# Estimates from a network trained on simulations for possibly hypothetical materials

[ML-r2SCAN meta-GGA] Ba2 Fe1 N4 Zn1 (space group I4/mmm, No. 139): shear modulus G = 40 GPa
[an ML model of the study of adsorption in HSE06 (starting from r2SCAN+rVV10's structures)] Mg1 S7 Y4(20-1) surface (space group C2/m, No. 12): HSE06 adsorption energy of H = 0.7 eV
[ML-r2SCAN+rVV10 with HSE06 band edges] Fm-3m Ir(111) on I222 Ag2BaSnS4(100) (remark: this method failed a lab check): Schottky barrier height for electrons = 1.3 eV
[ML-HSE06 hybrid DFT] O5 Pb3 Ti1 (space group Pmmn, No. 59), lead vacancy defect (VPb) (remark: further charges may be stable): ε(+1/0) − Ev = 0.5 eV
[ML-r2SCAN+rVV10 with HSE06 band edges] ordered BaSe0.8S0.2 (space group Immm, No. 71), rubidium dopant on a barium site (RbBa), in the growth environment that most promotes this defect (remark: further charges may be stable): formation energy (EF = Eg/2) = 0.0 eV
[ML-r2SCAN+rVV10] BeZnP4 (space group P212121), Zn and Be on each other's sites, charge: 0: ΔE for site exchange of a nearby atom pair = 0.1 eV
[ML-r2SCAN+rVV10 with HSE06 band edges] Ba2ZnN2(001)/BaSiF6(10-10) heterointerface: valence band lineup (film measured from the substrate) = 7.0 eV
[ML-r2SCAN+rVV10] Na3VSe2S2 (space group Cmm2), (110) surface, from the bulk band edges: ionization potential = 5.0 eV
[ML-r2SCAN+D3] Ge18Sb18Se64 glass (remark: a learned potential made the glass): per-atom formation energy = -0.2 eV per atom
[ML-r2SCAN on a learned potential's paths] Be1 Fe6 Ga1 (space group Pmma, No. 51), iron vacancy diffusion, path: the easiest: diffusion barrier = 0.8 eV
[ML-r2SCAN+U] F6 Fr2 Hg1 Ni1 (space group Fm-3m, No. 225): mh = 1.6 m_0
[ML-r2SCAN+rVV10] Rb4Tc2H5I2Br5 (space group P1): me* = 10 m_0
[ML-HSE06 hybrid DFT] Sb2 Te3 (space group R-3c, No. 167): estimated energy gap = 0.3 eV
[ML-r2SCAN meta-GGA] Pd9 Sc5 Si7 (space group P-6, No. 174): E_form = -0.9 eV per atom
[ML-r2SCAN+rVV10] 62.6La2O3·37.4HfO2 glass (remark: a learned potential made the glass): mass per unit volume = 6.9 g cm⁻³
[ML-HSE06 hybrid DFT] Ge34Si11Se9S46 glass (remark: a learned potential made the glass): estimated band gap excluding tail states = 2.4 eV
[ML-r2SCAN meta-GGA] P1 Pt3 Te4 Y8(11-20) surface (space group R-3m, No. 166): surface energy σ = 0.9 J m⁻²
[ML-HSE06 hybrid DFT] Al1 Gd6 La3 O18 Rh2(10-11) surface (space group R-3, No. 148), from the bulk band edges: ionization potential = 5.2 eV
[ML-r2SCAN meta-GGA] Y3Bi3Cd2TeO13 (space group C2/m): E_form = -2.1 eV per atom
[ML-r2SCAN meta-GGA] La1 Pt1(111) surface (space group Cmcm, No. 63): surface energy σ = 0.9 J m⁻²
[ML-HSE06 hybrid DFT] Be1 Hg1 S2 (space group Pna21, No. 33), aluminum dopant on a beryllium site (AlBe) (remark: further charges may be stable): ε(+1/0) − Ev = 2.6 eV
[ML-r2SCAN meta-GGA] 37In2O3·47.9ZnO·15.1HfO2 glass (remark: a learned potential made the glass): εs = 16
[ML-r2SCAN+U] Cs2 O3 Ti1 (space group Cmcm, No. 63): shear modulus G = 19 GPa
[ML-r2SCAN with HSE06's shift] amorphous Cr52La48 oxynitride with 30% N (remark: a learned potential made the glass; this method failed a lab check): estimated Tauc band gap = 3.3 eV